Estimated by a model fitted to DFT

monoclinic Ca3WO6(10-1) on an orthorhombic YScO3(001) substrate by ML-estimated r2SCAN+rVV10 -> ideal work of separation 2.98 J m⁻²
P63/mmc Co(0001) on Fm-3m VN(100) by ML-estimated r2SCAN+rVV10 -> ideal work of separation 2.88 J m⁻²
cubic HfIr3(111) on a cubic NdPdBi(110) substrate by ML-estimated r2SCAN+rVV10 (remark: this method failed a lab check: work of separation) -> ideal work of separation 2.96 J m⁻²
tetragonal ZnSiAs2(101) on a tetragonal CuGaSe2(101) substrate by ML-estimated r2SCAN+rVV10 -> ideal work of separation 0.65 J m⁻²
Fm-3m HfN(100) on P4/mbm Hf3Ge2(100) by ML-estimated r2SCAN+rVV10 -> ideal work of separation 2.69 J m⁻²
P63/mmc Lu(0001) on Fm-3m NaBr(100) by ML-estimated r2SCAN+rVV10 (remark: this method failed a lab check: work of separation) -> ideal work of separation 0.55 J m⁻²
P21/m MoTe2(001) on P63/mmc Er(0001) by ML-estimated r2SCAN+rVV10 -> ideal work of separation 2.22 J m⁻²
P63/mmc Mg(10-10) on Pmn21 Cu2CdSiSe4(010) by ML-estimated r2SCAN+rVV10 (remark: this method failed a lab check: work of separation) -> ideal work of separation 0.68 J m⁻²
P4/mmm CuAu(001) on F-43m NbRuSb(100) by ML-estimated r2SCAN+rVV10 (remark: this method failed a lab check: work of separation) -> ideal work of separation 2.93 J m⁻²
rhombohedral BaNiF6(11-20) on a cubic PbF2(111) substrate by ML-estimated r2SCAN+rVV10 -> ideal work of separation 0.6 J m⁻²
rhombohedral CuGaO2(01-12) on an orthorhombic Li2PdO2(001) substrate by ML-estimated r2SCAN+rVV10 -> ideal work of separation 1.1 J m⁻²
hexagonal Mg(0001) on a rhombohedral NaN3(01-12) substrate by ML-estimated r2SCAN+rVV10 (remark: this method failed a lab check: work of separation) -> ideal work of separation 0.39 J m⁻²
orthorhombic Y4C5(010) on a hexagonal Pd2Si(10-10) substrate by ML-estimated r2SCAN+rVV10 -> ideal work of separation 3.31 J m⁻²
cubic CrN(100) on a tetragonal AgIn5Se8(001) substrate by ML-estimated r2SCAN+rVV10 -> ideal work of separation 0.76 J m⁻²
cubic ZrB12(100) on an orthorhombic GeAsSe(001) substrate by ML-estimated r2SCAN+rVV10 (remark: this method failed a lab check: work of separation) -> ideal work of separation 0.92 J m⁻²
Ir(001) on GaN(10−10) (wurtzite structure) by ML-estimated r2SCAN+rVV10 (remark: this method failed its lab check) -> ideal work of separation 3.02 J m⁻²
cubic NdSb(100) on a monoclinic ScNbO4(010) substrate by ML-estimated r2SCAN+rVV10 (remark: this method failed a lab check: work of separation) -> ideal work of separation 0.67 J m⁻²
Pt3Sn(111) on TaN-terminated Ta2N(11−21) (ε-Fe2N structure) by ML-estimated r2SCAN+rVV10 (remark: this method has passed no lab check, and failed one on pairs that react) -> ideal work of separation 3.94 J m⁻²
tetragonal NbGa3(112) on a cubic CdS(100) substrate by ML-estimated r2SCAN+rVV10 (remark: this method failed a lab check: work of separation) -> ideal work of separation 1.4 J m⁻²
rhombohedral RbTmS2(0001) on a monoclinic BiSe2(10-1) substrate by ML-estimated r2SCAN+rVV10 -> ideal work of separation 0.61 J m⁻²
hexagonal Er(0001) on a cubic AlP(110) substrate by ML-estimated r2SCAN+rVV10 (remark: this method failed a lab check: work of separation) -> ideal work of separation 2.44 J m⁻²
monoclinic CuAl(10-1) on an orthorhombic Sr2Ge(010) substrate by ML-estimated r2SCAN+rVV10 (remark: this method failed a lab check: work of separation) -> ideal work of separation 1.84 J m⁻²
cubic ScAl3(110) on a cubic Th(110) substrate by ML-estimated r2SCAN+rVV10 -> ideal work of separation 2.43 J m⁻²
tetragonal YSi2(001) on a tetragonal ZrS(001) substrate by ML-estimated r2SCAN+rVV10 -> ideal work of separation 0.72 J m⁻²